Read every value below as a machine-learned estimate of what the stated method would give, not as a calculation or measurement. Some random noise has been added.

The entry for interstitial fluorine paired with a substitutional lithium impurity at the gallium site in GaP records the surrogate HSE06 hybrid DFT binding energy (positive if they attract) (between neutral defects) as about 1.5 eV.
Modelling the defect in Ge made by adding an extra tantalum atom between lattice sites to the P4V cluster (remark: all defects neutral) with surrogate HSE06 hybrid DFT, one finds that the binding energy of the added interstitial is about 3.25 eV.
We consider one fluorine atom in an interstitial position at an interface site in the RhSn/Si (111) stack (remark: an idealized interface), for which the surrogate r2SCAN meta-GGA segregation energy per atom (most stable interface position minus a position inside the semiconductor) is -1.1 eV.
In surrogate r2SCAN meta-GGA, the bulk-to-interface transfer energy (dopant energy at the best interface site minus that in the semiconductor) associated with nitrogen substituting for Si where CoSi2 meets Si (111) (remark: an idealized interface) is about -0.58 eV.
[surrogate HSE06 hybrid DFT] The interstitial binding energy (relative to the existing neutral cluster and a distant neutral interstitial, positive if bound) for diamond-cubic Ge (Fd-3m) containing interstitial boron attached to the vacancy-dopant cluster SbV is 4.8 eV.
For reference, the surrogate r2SCAN meta-GGA segregation energy (negative when the best interface site is more stable than a site inside the semiconductor) for an interface between Ti5Ge3 (Mn5Si3 type) and SiGe (110) containing substitutional nitrogen on the Si site (remark: an idealized interface) is about -3.72 eV.
The short answer is that the surrogate HSE06 hybrid DFT binding energy (positive if they attract) (between neutral defects) for the Al interstitial adjacent to the B interstitial in Ge (germanium) is 1.8 eV.
The predicted interface segregation energy for a single tin atom replacing Si placed at the Re-on-Si (100) interface (remark: an idealized interface), using surrogate r2SCAN meta-GGA, is about -0.1 eV.
The predicted best-site segregation energy (interface minus semiconductor interior) for the Ni_i defect at the junction of TaPd3 and Ge (100) (remark: an idealized interface), using surrogate r2SCAN meta-GGA, is -1.3 eV.
Here the segregation energy per atom (most stable interface position minus a position inside the semiconductor) for the C_i defect at the interface of TaGe2 on Si (100) (remark: an idealized interface) is given by surrogate r2SCAN meta-GGA as -2.46 eV.
